Machine-learning estimates (not calculations):

ML-r2SCAN+rVV10 predicts that Na3MgAsSe4 (space group P21/c) has an estimated lowest direct energy gap with spin–orbit effects of 2.23 eV. ML-HSE06 hybrid DFT predicts that Ag2CeBr6 (space group Immm, #71) has an estimated lowest direct energy gap with spin–orbit effects of 1.50 eV. ML-HSE06 hybrid DFT predicts that PtTi2S6 (space group C2/m) has an estimated lowest direct energy gap with spin–orbit effects of 0.86 eV. ML-HSE06 hybrid DFT predicts that Y2SnS4 (space group Fd-3m, #227) has an estimated lowest direct energy gap with spin–orbit effects of 1.91 eV. ML-r2SCAN meta-GGA predicts that NaSrUN3 (space group P21/m, #11) has an estimated lowest direct energy gap with spin–orbit effects of 1.15 eV. ML-r2SCAN meta-GGA gives Be6HfS8 (space group Fm-3m, #225) an estimated lowest direct energy gap with spin–orbit effects of 1.74 eV. ML-r2SCAN+rVV10 predicts that C26H26N2O3S (space group P1) has an estimated lowest direct energy gap with spin–orbit effects of 2.19 eV. ML-HSE06 hybrid DFT gives KInRe6Se8Cl4 (space group P-1, #2) an estimated lowest direct energy gap with spin–orbit effects of 2.21 eV. ML-HSE06 hybrid DFT gives Li3ScP6Au2S18 (space group P-31c) an estimated lowest direct energy gap with spin–orbit effects of 2.84 eV. ML-r2SCAN+rVV10 gives CsBiCl4 (space group C2/c) an estimated lowest direct energy gap with spin–orbit effects of 3.07 eV. ML-r2SCAN meta-GGA gives LaAlH6 (space group R-3m) an estimated lowest direct energy gap with spin–orbit effects of 3.24 eV. ML-r2SCAN meta-GGA predicts that tetragonal double perovskite YBa2TaO6 has an estimated lowest direct energy gap with spin–orbit effects of 4.01 eV.